A fitted model's guesses for materials that may not exist (not calculations)

We ran ML-r²SCAN on the Hf-Rh-V compound HfRh$_2$V (P4/mmm) and found that its interband ε2 (5 eV) is 12.6.

When Ti4ZnV (I422) is calculated with ML-r²SCAN, the sunlight absorbed by an opaque piece is 40.5 %.

We ran ML-r²SCAN on Pd2AgAu3 (P4/mmm) and found that its transverse sound speed is 1.50 km/s.

We ran ML-r²SCAN on erbium monosulfide (ErS) (Fm-3m) and found that its absorption of a small sphere in water (700 to 1350 nm) is 1.52 μm²/μm³.